compound & space group & functional & pressure derivative of the band gap [meV/GPa] \\
\hline
MgFe$_{2}$(GeO$_{4}$)$_{3}$ & No. 2 & ML-r2SCAN+U & 15 \\
ZnBrF$_{6}$ & No. 2 & ML-r²SCAN & -8 \\
Ga$_{2}$Ti$_{2}$O$_{7}$ & No. 87 & ML-r²SCAN & 12 \\
C$_{10}$H$_{20}$CdN$_{2}$O$_{8}$S$_{2}$ & No. 2 & ML-r2SCAN+rVV10 & -21 \\
ReBr2Cl2 & C2/m & ML-r2SCAN+rVV10 & -59 \\
KScP2O7 & P21/c & ML-r²SCAN & 56 \\
Li$_{3}$Ca$_{2}$H$_{6}$C$_{3}$N$_{3}$O$_{11}$ & No. 166 & ML-r2SCAN+rVV10 & -43 \\
Mn(SO4)2 & C2/m & ML-r2SCAN+rVV10 & 9 \\